ML-HSE predicts that Cs<sub>2</sub>VIBr<sub>5</sub> (I4mm, #107) has a predicted band gap of 1.28 eV.
ML-r²SCAN gives Cs2BaPa2O7 (P-1) a bulk modulus of 63 GPa.
ML-r²SCAN gives the TiAs<sub>2</sub>Se<sub>6</sub> (0 1 0) surface (Fdd2, #43) an ionization potential of 5.75 eV.
ML-r2SCAN+rVV10 predicts that amorphous As77In12Cu11 oxide (remark: a learned potential made the glass) has a formation energy of -1.53 eV/atom.
ML-r2SCAN+rVV10 gives Be<sub>2</sub>SiSe<sub>4</sub> (I-4, #82) an energy of formation of -0.70 eV per atom.
ML-r2SCAN+rVV10 gives Sn(100) on La2SiO5(−101) (X1 oxyorthosilicate structure) (remark: this method failed a lab check) a work of separation of 0.60 J/m².
ML-r²SCAN gives Sr<sub>3</sub>O<sub>2</sub>(CaO<sub>4</sub>) (Cmc2<sub>1</sub>, #36) a hole mass of 4.2 m_e.
ML-r²SCAN gives Be<sub>2</sub>Zn<sub>2</sub>La<sub>2</sub>Cu<sub>6</sub>O<sub>13</sub> (Fmm2, #42) a hole mass of 1.89 m_e.